Properties predicted by machine learning (not calculations):

ML-r2SCAN gives ScNbIn2Co2Sn2 (space group R3) a real part of the dielectric function at 633 nm of 9.6.
ML-r2SCAN gives Zn2SnAl4 (space group P3121, no. 152) a real part of the dielectric function at 633 nm of -45.9.
ML-r2SCAN predicts that TiNbGaC (space group P63mc) has a real part of the dielectric function at 633 nm of 6.5.
ML-r2SCAN predicts that Ta4AuN2Bi (space group P-6m2) has a real part of the dielectric function at 633 nm of -1.5.
ML-r2SCAN gives NbMnRuAl (space group F-43m, no. 216) a real part of the dielectric function at 633 nm of 10.2.
ML-r2SCAN predicts that YPt2As2 (space group P4/nmm, no. 129) has a real part of the dielectric function at 633 nm of 2.1.
ML-r2SCAN predicts that La5SiP2Os2C3 (space group P21/c, no. 14) has a real part of the dielectric function at 633 nm of 5.3.
ML-r2SCAN predicts that Zr4Co3Ni16 (space group P4/mmm, no. 123) has a real part of the dielectric function at 633 nm of -2.3.
ML-r²SCAN+rVV10 gives La8Ge3Te4S (space group R-3m, no. 166) a real part of the dielectric function at 633 nm of 5.8.
ML-r2SCAN gives Mg3Ga4Ge2Pt6 (space group P21/c, no. 14) a real part of the dielectric function at 633 nm of -6.4.
ML-r²SCAN+rVV10 gives Pr2AgBi (space group P4/mmm, no. 123) a real part of the dielectric function at 633 nm of 2.9.
ML-r2SCAN gives Mg3CuSn2 (space group Cmmm, no. 65) a real part of the dielectric function at 633 nm of -15.6.
ML-r2SCAN predicts that Sc5Rh2 (space group Ibam, no. 72) has a real part of the dielectric function at 633 nm of 1.2.
ML-r2SCAN gives MgIn5Ga (space group P4/mmm, no. 123) a real part of the dielectric function at 633 nm of -37.3.
ML-r2SCAN predicts that Sc2PdPt (space group Fm-3m, no. 225) has a real part of the dielectric function at 633 nm of -5.9.
ML-r2SCAN gives Mn3Al5Zn2Cu2 (space group Fmmm, no. 69) a real part of the dielectric function at 633 nm of -1.4.
ML-r2SCAN gives BaLa2Mg6 (space group P6/mmm, no. 191) a real part of the dielectric function at 633 nm of -11.8.
ML-r2SCAN gives LaRhIrZn2 (space group C2/m, no. 12) a real part of the dielectric function at 633 nm of 0.0.
ML-r2SCAN predicts that Hf5Sc5Co2Rh2N12 (space group R-3m) has a real part of the dielectric function at 633 nm of 1.7.
ML-r2SCAN gives LiY4MgAlV2Si5 (space group P4mm, no. 99) a real part of the dielectric function at 633 nm of 5.9.
ML-r2SCAN gives Ta3Cu2Sb12P4Pt12 (space group Pm, no. 6) a real part of the dielectric function at 633 nm of 6.7.
ML-r2SCAN gives AlHf6Se4 (space group Pmn21, no. 31) a real part of the dielectric function at 633 nm of 3.9.
ML-r2SCAN gives Si2Ga5Al4 (space group P-1, no. 2) a real part of the dielectric function at 633 nm of -40.6.
ML-r2SCAN gives LiPd4S4 (space group P-3m1, no. 164) a real part of the dielectric function at 633 nm of 4.4.
ML-r2SCAN predicts that AuPt (space group P4/nmm, no. 129) has a real part of the dielectric function at 633 nm of -14.0.
ML-r2SCAN gives Y3Cu6Bi3H7Rh8 (space group Pmmn) a real part of the dielectric function at 633 nm of -0.2.
ML-r2SCAN gives LaMnNiIr (space group R-3m, no. 166) a real part of the dielectric function at 633 nm of 0.2.
ML-r2SCAN gives Y8Al (space group I4/mmm, no. 139) a real part of the dielectric function at 633 nm of -5.7.
ML-r2SCAN predicts that SrRuRh2Ga4 (space group R-3m, no. 166) has a real part of the dielectric function at 633 nm of 1.6.
ML-r2SCAN gives Ti4Ni5V (space group P4/mmm, no. 123) a real part of the dielectric function at 633 nm of 4.0.
ML-r2SCAN gives YPt2Bi (space group R3m, no. 160) a real part of the dielectric function at 633 nm of -3.3.
ML-r2SCAN gives Ta6W5Co (space group Immm, no. 71) a real part of the dielectric function at 633 nm of -2.2.